We used a machine-learned model to estimate what the named method would give for every value below; these are not calculations or measurements. Some random noise has been added.

The entry for a defect pair of ruthenium substituting for lanthanum and scandium at an interstitial site in hexagonal lanthana records the surrogate HSE06 E_bind (neutral defects, positive means attraction) as 3.65 eV.
Entry for the Pd interstitial neighboring Br incorporated on the Si sublattice in zinc-blende Si₀.₅Ge₀.₅ (ordered alloy phase): surrogate HSE06 binding energy (positive if they attract) (between neutral defects) = about 1.5 eV.
For TiSi2(010) (C54 type) coated with Os(0001), with 11.1 atoms of N per square nanometre at the boundary (remark: this method has passed no lab check, and failed one on pairs that react), surrogate r2SCAN+rVV10 gives the relaxed adhesion energy (work per area to split the interface, minimized over which surface keeps the impurity) as 2.2 J/m².
If surrogate r²SCAN is used for a substitutional Sb atom at the plane of contact between LaRh2 (relaxed from COD 1539384) and SiGe(001) (remark: an idealized interface), the resulting dopant segregation energy (positive if the dopant prefers the semiconductor interior to every interface site) is -1.0 eV.
As for the Se-on-Si substitution at the boundary between Si(111) and a film of YGa6 (remark: an idealized interface), the segregation energy (best interface site versus semiconductor bulk, negative values favour pile-up) with surrogate r²SCAN comes out at -2.2 eV.
In the surrogate r²SCAN description of an interface between Ni3Ge and Si(110) containing an extra Sc atom between lattice sites (remark: an idealized interface), the interfacial dopant segregation energy is about -2.87 eV.
What does surrogate r²SCAN give for the dopant segregation energy (positive if the dopant prefers the semiconductor interior to every interface site) of Zn on a host lattice site at the interface between VIr and Si(001) (remark: an idealized interface)? -2.0 eV.
The entry for the Sc-F pair (Sc<sub>i</sub>–F<sub>i</sub>) in h-BN records the surrogate HSE06 pairing energy for neutral pair from neutral constituents (positive means attraction) as 5.0 eV.
For an overlayer of CuZn(110) on N-terminated TaN(0001) (tungsten carbide type) with O at an areal density of 4.7 nm^-2 at the buried interface (remark: this method has passed no lab check, and failed one on pairs that react), the work of separation (relaxed separated slabs minus the joined interface, per unit area, with the impurity on its preferred side) at the surrogate r2SCAN+rVV10 level of theory is 1.5 J/m².
This section concerns the Bi<sub>C</sub>–Cu<sub>i</sub> complex in cubic diamond (C), whose binding energy of the complex (positive means attraction) for neutral defects in surrogate HSE06 is 0.7 eV.
The surrogate r²SCAN prediction for the separation energy per unit area (after relaxation, impurity kept on the side that minimizes the energy) of Rh(001)/delafossite-structured PtCoO2(01-12) with 4.6 atoms of C per square nanometre between film and substrate (remark: not checked against measurements) is 1.66 J/m².
For Ag(001) deposited over F at 3.0 atoms per nm² on wurtzite-structured ZnO(10-10) (remark: this method failed a lab check: a work of adhesion's change between two substrates), the work of separation after relaxation expected from surrogate r2SCAN+rVV10 is 1.28 J/m².
For a zinc–platinum defect pair (Zn_i–Pt_Si) in sinoite (N2OSi2), the complex binding energy (energy cost of separating the pair) for neutral defects at the surrogate HSE06 level of theory is 5.9 eV.
In the surrogate HSE06 description of the Mo-vacancy pair (Mo_i–V_O) in monoclinic ZrO2 (#14), the E_bind (neutral defects, positive means attraction) is 1.55 eV.
For a monovacancy with two Se substituted in its first shell in germanium (Ge) after capturing a single Hf interstitial (remark: all defects neutral), surrogate HSE06 gives the stepwise interstitial binding energy as 2.7 eV.
The attachment energy (one extra neutral interstitial joining a neutral cluster, positive if bound) for one B atom in an interstitial position held at the dopant-decorated vacancy P3V in diamond cubic Si (Fd-3m), according to surrogate HSE06, is 4.95 eV.
The entry for the Cr_Ga–N_i center in cubic GaAs records the surrogate HSE06 binding energy (positive = bound) for neutral pair from neutral constituents as 2.48 eV.
